Cs₄Cu₃F₁₀ in C2 / ML-r2SCAN / estimated band-gap energy: 1.16 eV
Lu₅W₂N₅ in I4/mmm, (1 0 4) face / an ML model of the study of adsorption in HSE06+D4 (starting from r2SCAN's structures) / hydrogen adsorption energy E_ads at the HSE06-D4 level: -1.32 eV
BaHgSn₂Se₆ in P6₃/mmc / ML-r2SCAN / ΔE_f: -0.72 eV per atom
Sc(N₃)₃ in R-3 / ML-r2SCAN / electronic contribution to the dielectric constant from r2SCAN: 3.09
Sc₃InN(111) deposited on Cu₂GeS₃(010) / ML-r2SCAN+rVV10 with HSE06 band edges (remark: this method failed a lab check) / electron injection barrier: 0.24 eV
Na2UTiO6 in R3 / ML-r2SCAN / high-frequency dielectric constant ε_∞: 4.43
Ni6SnGe in P4/mmm / ML-r2SCAN / shear modulus: 90 GPa
a-SiO₂/a-HfO₂ interface with Y–Al oxide interlayer (cation ratio 75:25) / ML-r2SCAN (remark: a learned potential made the glass; this method failed a lab check; the HfO2 is largely crystalline) / threshold-voltage change (ΔV_TH): -0.288 V